Machine-learning estimates:

Calculations on Si-Sn-O-N glass (cation ratio Si:Sn = 77:23, N/(N+O) = 0.3) with ML-r²SCAN+rVV10 (remark: a learned potential made the glass) yield a mass density of 3.49 g/cm³. With ML-r²SCAN+rVV10, we obtain for Hf-La-Al-O-N glass (cation ratio Hf:La:Al = 73:21:6, N/(N+O) = 0.16) (remark: a learned potential made the glass) a mass density of 8.54 g/cm³. With ML-r²SCAN+rVV10, we obtain for As–Te–S glass (18 at.% As, 10 at.% Te and 72 at.% S) (remark: a learned potential made the glass) a mass density of 2.96 g/cm³. With ML-r²SCAN+rVV10, we obtain for amorphous Zr55Hf33Ti12 oxide (remark: a learned potential made the glass) a mass density of 6.67 g/cm³. Calculations on lanthanum tantalum titanium oxide glass (Ta/(La+Ta+Ti) = 0.11, Ti/(La+Ta+Ti) = 0.1) with ML-r²SCAN+rVV10 (remark: a learned potential made the glass) yield a mass density of 6.35 g/cm³. With ML-r²SCAN+rVV10, we obtain for amorphous In56Te44 oxide (remark: a learned potential made the glass) a mass density of 6.17 g/cm³. With ML-r²SCAN+rVV10, we obtain for Ga–As–Se glass (7 at.% Ga, 19 at.% As and 74 at.% Se) (remark: a learned potential made the glass) a mass density of 4.40 g/cm³. Calculations on Ge–Te–S glass (53 at.% Ge, 20 at.% Te and 27 at.% S) with ML-r²SCAN+rVV10 (remark: a learned potential made the glass) yield a mass density of 4.60 g/cm³. With ML-r²SCAN+rVV10, we obtain for amorphous Al56La27Mo12S5 oxide (remark: a learned potential made the glass) a mass density of 4.55 g/cm³. Calculations on amorphous Al23Se69S8 with ML-r²SCAN+rVV10 (remark: a learned potential made the glass) yield a mass density of 3.80 g/cm³. Calculations on tin lanthanum oxide glass (La/(Sn+La) = 0.21) with ML-r²SCAN+rVV10 (remark: a learned potential made the glass) yield a mass density of 6.46 g/cm³. With ML-r²SCAN+rVV10, we obtain for Mg-Al-B-O-N glass (cation ratio Mg:Al:B = 46:40:14, N/(N+O) = 0.63) (remark: a learned potential made the glass) a mass density of 2.82 g/cm³. With ML-r²SCAN+rVV10, we obtain for AsTeSe glass (atomic ratio As:Te:Se = 20:60:20) (remark: a learned potential made the glass) a mass density of 5.32 g/cm³. Calculations on Si-B-Al-Zr-O-N glass (cation ratio Si:B:Al:Zr = 76:13:6:5, N/(N+O) = 0.36) with ML-r²SCAN+rVV10 (remark: a learned potential made the glass) yield a mass density of 2.68 g/cm³. Calculations on amorphous Al78Fe13B9 oxynitride with 33% N with ML-r²SCAN+rVV10 (remark: a learned potential made the glass) yield a mass density of 3.27 g/cm³. With ML-DFT (r2SCAN), we obtain for glassy Co–Fe–Ta (53 at.% Co, 31 at.% Fe and 16 at.% Ta) (remark: a learned potential made the glass) a mass density of 10.48 g/cm³. Calculations on amorphous Fe75Co16B9 with ML-DFT (r2SCAN) (remark: a learned potential made the glass) yield a mass density of 7.69 g/cm³. With ML-r²SCAN+rVV10, we obtain for Sn–Ge–As–S glass (26 at.% Sn, 26 at.% Ge, 21 at.% As and 27 at.% S) (remark: a learned potential made the glass) a mass density of 4.86 g/cm³. Calculations on TeTiPbOx glass (Te:Ti:Pb = 54:26:20) with ML-r²SCAN+rVV10 (remark: a learned potential made the glass) yield a mass density of 5.78 g/cm³. Calculations on AlMgCaBOx glass (Al:Mg:Ca:B = 59:15:15:11) with ML-r²SCAN+rVV10 (remark: a learned potential made the glass) yield a mass density of 2.91 g/cm³. Calculations on Al-Ca-O-N glass (cation ratio Al:Ca = 89:11, N/(N+O) = 0.12) with ML-r²SCAN+rVV10 (remark: a learned potential made the glass) yield a mass density of 3.06 g/cm³. With ML-DFT (r2SCAN), we obtain for amorphous Fe88B8W4 (remark: a learned potential made the glass) a mass density of 8.19 g/cm³. Calculations on amorphous Se40Al39B13Na8 oxide with ML-r²SCAN+rVV10 (remark: a learned potential made the glass) yield a mass density of 3.40 g/cm³. Calculations on Si-Mg-B-O-N glass (cation ratio Si:Mg:B = 79:12:9, N/(N+O) = 0.15) with ML-r²SCAN+rVV10 (remark: a learned potential made the glass) yield a mass density of 2.42 g/cm³. With ML-r²SCAN+rVV10, we obtain for Al-In-O-N glass (cation ratio Al:In = 82:18, N/(N+O) = 0.49) (remark: a learned potential made the glass) a mass density of 3.90 g/cm³. With ML-r²SCAN+rVV10, we obtain for SiBiTiOx glass (Si:Bi:Ti = 56:33:11) (remark: a learned potential made the glass) a mass density of 4.74 g/cm³. With ML-r²SCAN+rVV10, we obtain for hafnium zirconium titanium oxide glass (Zr/(Hf+Zr+Ti) = 0.4, Ti/(Hf+Zr+Ti) = 0.07) (remark: a learned potential made the glass) a mass density of 7.54 g/cm³. With ML-r²SCAN+rVV10, we obtain for Ge–Sb–Te–S glass (14 at.% Ge, 5 at.% Sb, 38 at.% Te and 43 at.% S) (remark: a learned potential made the glass) a mass density of 4.21 g/cm³. With ML-r²SCAN+rVV10, we obtain for Sb–Te–Se glass (8 at.% Sb, 86 at.% Te and 6 at.% Se) (remark: a learned potential made the glass) a mass density of 5.75 g/cm³. With ML-r²SCAN+rVV10, we obtain for SiBAlOx glass (Si:B:Al = 61:33:6) (remark: a learned potential made the glass) a mass density of 2.10 g/cm³. With ML-DFT (r2SCAN), we obtain for glassy Co–Ta–Hf (72 at.% Co, 22 at.% Ta and 6 at.% Hf) (remark: a learned potential made the glass) a mass density of 12.01 g/cm³. Calculations on amorphous Fe55P33Nb4Si8 with ML-DFT (r2SCAN) (remark: a learned potential made the glass) yield a mass density of 6.40 g/cm³.